A fitted model's guesses

With ML-r2SCAN+rVV10, we obtain for K2TlBiI6 [Pma2] a hole eff. mass of 0.89 m_e. With ML-r2SCAN, we obtain for K6U5V2O23 [P21/c] a hole eff. mass of 6.8 m_e. Calculations on orthorhombic Al₄S₇Sr [Pmmn] with ML-r2SCAN+rVV10 yield a hole eff. mass of 1.93 m_e. With ML-r2SCAN+rVV10, we obtain for tetragonal K₄Rb₃Sc₂Te₈Zr [I4̄2d] a hole eff. mass of 15.4 m_e. With ML-r2SCAN, we obtain for monoclinic Al₄MgO₈Sr [Cm] a hole eff. mass of 5.8 m_e. Calculations on tetragonal InNi₂SbTa₂ [I4̄2d] with ML-r2SCAN yield a hole eff. mass of 0.96 m_e. With ML-HSE06 with spin-orbit coupling where it matters, averaged at 300 K, over all directions, we obtain for orthorhombic BaBiS₃ [P2₁2₁2₁] an average effective mass of holes with the HSE06 hybrid functional of 1.42 m_e. Calculations on tetragonal BeCl₈Li₆ [I4/mmm] with ML-r2SCAN yield a hole eff. mass of 2.45 m_e. With ML-r2SCAN, we obtain for orthorhombic Cs₂F₃K [Immm] a hole eff. mass of 2.65 m_e. With ML-r2SCAN+rVV10, we obtain for orthorhombic MgTeO₃ (magnesium tellurite) [Pbca] a hole eff. mass of 2.26 m_e. With ML-r2SCAN+U, we obtain for monoclinic F₈OV₂ [Cc] a hole eff. mass of 18.5 m_e. Calculations on tetragonal Cl₂CsF₂In [P4/mmm] with ML-r2SCAN yield a hole eff. mass of 2.25 m_e. With ML-r2SCAN, we obtain for K3Cd2CuO6 [C2/m] a hole eff. mass of 3.3 m_e. Calculations on monoclinic MgGa₂S₄ (magnesium thiogallate) [C2/c] with ML-r2SCAN+rVV10 yield a hole eff. mass of 1.47 m_e. Calculations on triclinic HfO₁₂Tb₆ [P1] with an ML model of a calculation of effective masses (r2SCAN on HSE06's structure, without spin-orbit coupling) yield an average hole effective mass of 4.6 m_e. Calculations on triclinic C₁₁H₁₇N₃O₄W [P1̄] with ML-r2SCAN+rVV10 yield a hole eff. mass of 10.8 m_e.